ML estimates (not calculations)

## AgRb₂AsS₄ (No. 70)
ML-DFT-r2SCAN results
predicted lowest direct bandgap: 1.9 eV

## Sr₂C₂At₃ (No. 12)
ML-DFT-HSE06 results
predicted lowest direct bandgap: 2.3 eV

## TiCaO₃ (No. 194)
ML-DFT-r2SCAN results
predicted lowest direct bandgap: 2.3 eV

## AlInBa₂Te₅ (No. 36)
ML-DFT-HSE06 results
predicted lowest direct bandgap: 1.4 eV

## V₂CuF₁₂ (No. 2)
ML-r2SCAN+U+rVV10 results
predicted lowest direct bandgap: 1.8 eV

## RuGeTe (No. 4)
ML-DFT-r2SCAN results
predicted lowest direct bandgap: 0.8 eV

## Np₂KRb₂O₇ (No. 2)
ML-r2SCAN+U results
predicted lowest direct bandgap: 1.6 eV

## WTa₂ZrRb₂O₁₁ (No. 15)
ML-DFT-HSE06 results
predicted lowest direct bandgap: 4.4 eV

## Cd₃MgO₄ (No. 8)
ML-r2SCANh results
predicted lowest direct bandgap: 1.6 eV

## BiTaO₄ (No. 33)
ML-DFT-r2SCAN results
predicted lowest direct bandgap: 3.7 eV

## Ni₂Dy₂O₅ (No. 15)
ML-DFT-HSE06 results
remark: 4f levels left out
predicted lowest direct bandgap: 3.8 eV

## BeCdSe₂ (No. 8)
ML-DFT-HSE06 results
predicted lowest direct bandgap: 2.6 eV

## Rb2AcLu3OsO10 (I-4m2)
ML-DFT-r2SCAN results
predicted lowest direct bandgap: 0.4 eV

## PbZnVO₅H (No. 19)
ML-DFT-HSE06 results
predicted lowest direct bandgap: 4.3 eV

## Co5SiO7 (R3m)
ML-r2SCAN+U results
predicted lowest direct bandgap: 2.4 eV

## Ca3U4O12 (C2/m)
ML-r2SCAN+U results
predicted lowest direct bandgap: 1.1 eV

## Ti₄BeZn₃Cs₈O₁₆ (No. 5)
ML-DFT-HSE06 results
predicted lowest direct bandgap: 5.2 eV

## ReCuAg₂O₄Te (No. 19)
ML-r2SCAN+U results
predicted lowest direct bandgap: 1.4 eV

## MgSi2C2 (R-3m)
ML-DFT-HSE06 results
predicted lowest direct bandgap: 3.4 eV

## LiCl·2H₂O (No. 14)
ML-r2SCAN+rVV10 results
predicted lowest direct bandgap: 6.0 eV

## HgK₂HBr₃ (No. 11)
ML-r2SCAN+rVV10 results
predicted lowest direct bandgap: 3.2 eV

## K2Rb3H5Ru5F30 (Cmc21)
ML-DFT-r2SCAN results
predicted lowest direct bandgap: 1.0 eV

## K2CaWO2(NO4)2 (C2)
ML-DFT-HSE06 results
predicted lowest direct bandgap: 4.7 eV

## NaKGeF6 (P21/c)
ML-DFT-HSE06 results
predicted lowest direct bandgap: 8.7 eV